Estimated by a model fitted to DFT

With estimated HSE06, we obtain for Lu_Zn–Lu_Zn in zinc telluride (ZnTe) a binding energy (positive if they attract) (Fermi level at mid-gap) of -0.2 eV.
Calculations on Nᵢ–Fᵢ in zinc selenide (ZnSe) with estimated HSE06 (remark: shallow levels aren't counted) yield a transition level above valence band (-1/-2) of 1.57 eV.
With surrogate r2SCAN, we obtain for Si-vacancy-assisted migration of Si-site O in 4H-SiC (doubly negative) a migration barrier of 6.07 eV.
With ML-predicted HSE06, we obtain for v_Hf–W_Hf in hafnium zirconium oxide (HfZrO₄) in No. 7 (ordered alloy) (remark: shallow levels aren't counted) a transition level above valence band (-5/-7) of 5.46 eV.
With estimated HSE06, we obtain for La_Hf–Be_Hf in ferroelectric orthorhombic HfO₂ a binding energy (positive if they attract) (Fermi level at the host's own trapped hole's level) of 1.23 eV.
Calculations on P_O–Na_Ga in monoclinic Ga₂O₃ with estimated HSE06 yield a binding energy (positive if they attract) (Na_Ga(-2) + P_O(-1) → Na_Ga–P_O(-3)) of -1.05 eV.
Calculations on Naᵢ–S_N in gallium nitride (GaN) with estimated HSE06 yield a binding energy (positive if they attract) (Fermi level at the valence band's top) of -0.42 eV.
Calculations on Mg_Ge–Cu_Ge in rutile GeO₂ in No. 136 with ML-predicted HSE06 (remark: shallow levels aren't counted) yield a transition level above valence band (0/-1) of 0.86 eV.